tetragonal Sc₂Bi₇Te₃As₄ (P4/mmm), (101) slab by ML-r²SCAN+rVV10 → WF 4.20 eV
rhombohedral Ru₄Ni₅Pt₁₀ (R3̄m), (101̄4) slab by ML-r2SCAN → WF 5.06 eV
tetragonal NaLa₂Sb₂TeSeI (P4/nmm), (001) slab by ML-r²SCAN+rVV10 → WF 4.13 eV
tetragonal BaIr₂Ni₂ (I4/mmm), (001) slab by ML-r²SCAN+rVV10 → WF 1.60 eV
orthorhombic Sn₂GeSe₃ (Immm), (011) slab by ML-RPBE → WF 4.10 eV
tetragonal Mg₄Pd₂O (I4/mmm), (105) slab by ML-r2SCAN → WF 3.62 eV
hexagonal InZn₂ (P6₃/mmc), (101̄2) slab by ML-r2SCAN → WF 4.11 eV
monoclinic TmTi₃₁C₃₂ (Cm), (110) slab by ML-r2SCAN → WF 4.09 eV